| formula | method | remark | E_c − E_F at the interface [eV] |
|---|---|---|---|
| monolayer phosphorene on Pt(100) | ML-r2SCAN+rVV10 with HSE06 band edges | this method failed a lab check | 0.28 |